Estimated by a model fitted to DFT

- P21/m Nb2Se3(10-1)/Cmcm ZrSi2(010) interface: ML-predicted r2SCAN+rVV10 work of separation 1.8 J/m²
- Cmcm Hf3AlN(001)/P-3m1 Ba5Nb4O15(0001) interface: ML-predicted r2SCAN+rVV10 (remark: this method failed a lab check: work of separation) work of separation 1.4 J/m²